Task: estimate the ML-r²SCAN+rVV10 result for Ga3S4 in P-421m.
Answer: heat of formation -0.7 eV per atom

Q: What does ML-HSE06 hybrid DFT give for N_O in MgZn3O4 in Pmn2_1 (remark: further charges may be stable)?
A: The (0/1+) defect level above the top of the valence band is 0.5 eV.

Q: What does ML-r²SCAN+rVV10 give for KGaCl6 in P1?
A: The electron effective mass is 6 m₀.

Q: What does ML-HSE06 hybrid DFT give for melt-quenched amorphous (TiO2)0.46(SiO2)0.4(SrO)0.14 (remark: a learned potential made the glass)?
A: The predicted gap with tail states is 4.4 eV.

Q: What does ML-r²SCAN+rVV10 with HSE06 band edges give for Cr on Mg's site in MgHgSe2 in P-4m2 (remark: further charges may be stable)?
A: The (0/1+) defect level above the top of the valence band is 0.8 eV.

Task: estimate the ML-r²SCAN with HSE06 band edges result for N_O in AlZrO3 in P-31m (in the growth that favours it most) (remark: further charges may be stable).
Answer: defect formation energy at mid-gap 0.7 eV

Q: What does ML-r²SCAN+rVV10 with HSE06 band edges give for monolayer WSi2N4 on Ag(111) (remark: this method failed a lab check)?
A: The electron injection barrier is 0.7 eV.

Q: What does ML-r²SCAN, quasi-harmonic to first order give for AlSbO4 in Pbcn?
A: The α_V/3 at 300 K (r2SCAN) is 5 ×10⁻⁶ K⁻¹.